Estimates, from a fitted model

# ML-estimated smallest direct gap [eV]; ML-estimated bulk modulus B [gigapascals]; ML-estimated formation enthalpy per atom [eV/at.]
Sr3V2Bi6O17: 3.27 54 -2.06
GeO0.3Se0.7: 1.44 29.6 -0.51
Zn0.89Cd0.11Se (space group F-43m): 2.42 62 -0.84
Fe3Li2Sn2Te8: 0.68 27.5 -0.37
Li3La4AsSe9: 1.91 48.9 -1.77
PtSi3Sb3: 0.91 87 -0.25
La0.2Bi1.8S3: 1.39 43.6 -0.51
Ag2Sn2Se3: 0.94 48.0 -0.30
VNO: 1.92 119 -1.54
Na3TaO4: 5.28 76 -2.55
ZnAl1.6Ga0.4O4: 6.31 205 -2.90
Li6Si2Se7: 3.49 31.0 -1.14
LiAlHg2Se4 (space group I-4): 1.54 43.8 -0.71
Ge3RuP3: 1.52 115 -0.36
Mg3Sn0.1Sb1.9: 1.59 39.2 -0.48
Ag2LaBr5: 3.57 26.8 -1.41
ZrPCl: 1.85 32.0 -1.68
Ga2NiSe4: 1.17 39.1 -0.66
Rb2TeC2 (space group P-3m1): 3.13 20.6 -0.28
Zn3SbN: 0.76 84 -0.05
InP0.94Si0.06: 1.68 71 -0.32
As0.9P0.1: 1.20 37.8 0.00
AlBrS: 4.84 13.7 -1.39
BaCeN2: 1.57 91 -1.35
Co2SiO5: 2.50 158 -1.96
Si0.05Sn0.95S2: 2.78 29.3 -0.52
InP0.99Sb0.01: 1.54 69 -0.35
YSN3: 3.65 62 -0.56
SnSe0.95Te0.05: 0.88 34.2 -0.43
V1.88P0.12O5: 2.17 77 -2.34
Ag3LuSb2O8: 2.56 126 -1.59
PH4HgCl3: 4.71 11.1 -0.49